ML estimates for materials that may not exist (not simulated directly)

ML-DFT (r2SCAN) predicts that La16MnNi3Mo8 [I-4] has a plasma frequency of 1.60 eV.
ML-DFT (r2SCAN) gives FeGa2Al6 [P-62m, hexagonal] a plasma frequency of 5.16 eV.
ML-DFT (r2SCAN) gives Sc5Ni2Te2 [Pmmm, orthorhombic] a plasma frequency of 1.93 eV.
ML-DFT (r2SCAN) predicts that YHfMg14NbCo2 [P-1] has a plasma frequency of 2.51 eV.
ML-DFT (r2SCAN) gives Hf2Pt3Sn2 [R3m, rhombohedral] a plasma frequency of 1.76 eV.
ML-DFT (r2SCAN) predicts that Zr2Co3Li [P4/m, tetragonal] has a plasma frequency of 2.59 eV.
ML-DFT (r2SCAN) predicts that Ti3TaN4 [I4/m, tetragonal] has a plasma frequency of 7.38 eV.
ML-DFT (r2SCAN) gives Zr2Rh3CuAs4 [P-4m2, tetragonal] a plasma frequency of 3.41 eV.
ML-DFT (r2SCAN) predicts that Al2In3CuSn2W [P-62m, hexagonal] has a plasma frequency of 4.48 eV.
ML-DFT (r2SCAN) predicts that Ti2GaIn2 [P4/mbm] has a plasma frequency of 2.23 eV.
ML-DFT (r2SCAN) predicts that La8CoRh2Mg [Cm] has a plasma frequency of 1.88 eV.
ML-DFT (r2SCAN) predicts that Pt9AuAg2 [P4/mmm] has a plasma frequency of 5.66 eV.